rhombohedral RbSmO2(0001) grown on rhombohedral Ga2O3(01-12), lattice match 2 by ML-r2SCAN+rVV10 with HSE06 band edges (remark: 4f levels left out) => band offset VBM(RbSmO2) − VBM(Ga2O3) 3.70 eV
Fm-3m AgCl(111) on R-3m Ca2PI(10-14) by ML-r2SCAN+rVV10 with HSE06 band edges => band offset VBM(AgCl) − VBM(Ca2PI) -1.29 eV
Fm-3m BaF2(111) on Pm-3m SrZrO3(100) by ML-r2SCAN+rVV10 with HSE06 band edges => band offset VBM(BaF2) − VBM(SrZrO3) -3.25 eV
cubic BaO(100) grown on monoclinic TiS3(101) by ML-r2SCAN+rVV10 with HSE06 band edges => band offset VBM(BaO) − VBM(TiS3) 0.09 eV
cubic PbTiO3(110) grown on tetragonal Sr4As2O(001) by ML-r2SCAN+rVV10 with HSE06 band edges => band offset VBM(PbTiO3) − VBM(Sr4As2O) -2.10 eV
F-43m TmNiSb(110) on Pnma CaTiO3(100) by ML-r2SCAN+rVV10 with HSE06 band edges (remark: 4f levels left out) => band offset VBM(TmNiSb) − VBM(CaTiO3) 3.71 eV
C2/c Ba2ZnO3(001) on Fm-3m PbSe(100), fit 2 by ML-r2SCAN+rVV10 with HSE06 band edges => band offset VBM(Ba2ZnO3) − VBM(PbSe) -2.22 eV
tetragonal CuAlS2(110) grown on trigonal SrMg2Bi2(0001) by ML-r2SCAN+rVV10 with HSE06 band edges => band offset VBM(CuAlS2) − VBM(SrMg2Bi2) -1.64 eV
Pnma Cs2S(100) on P42/nmc HfO2(001) by ML-r2SCAN+rVV10 with HSE06 band edges => band offset VBM(Cs2S) − VBM(HfO2) 4.95 eV
trigonal SiO2(10-10) grown on tetragonal InGaP2(100) [zincblende (110)] by ML-r2SCAN+rVV10 with HSE06 band edges => band offset VBM(SiO2) − VBM(InGaP2) -3.39 eV
cubic SrF2(111) grown on tetragonal Zr3GeO8(101) by ML-r2SCAN+rVV10 with HSE06 band edges => band offset VBM(SrF2) − VBM(Zr3GeO8) -2.57 eV
orthorhombic RuP2(010) grown on tetragonal WO3(001) by ML-r2SCAN+rVV10 with HSE06 band edges => band offset VBM(RuP2) − VBM(WO3) 1.39 eV
F-43m ScNiBi(110) on I-43d Bi4Ge3O12(100) by ML-r2SCAN+rVV10 with HSE06 band edges => band offset VBM(ScNiBi) − VBM(Bi4Ge3O12) 3.17 eV
perovskite YScO3(100) grown on hexagonal BeO(11-20) by ML-r2SCAN+rVV10 with HSE06 band edges => band offset VBM(YScO3) − VBM(BeO) 0.45 eV
cubic BaZrO3(100) grown on trigonal CaZn2P2(10-11) by ML-r2SCAN+rVV10 with HSE06 band edges => band offset VBM(BaZrO3) − VBM(CaZn2P2) -3.39 eV
R-3m Sb2Te3(0001) on Cmc21 Al4CO4(110) by ML-r2SCAN+rVV10 with HSE06 band edges => band offset VBM(Sb2Te3) − VBM(Al4CO4) 2.02 eV